# Predictions of a model fitted to DFT for real and hypothetical materials (not calculations)

With ML-r²SCAN+rVV10, we obtain for TaSe4I (2L) (remark: this method failed a lab check) a work of separation of 0.271 J/m².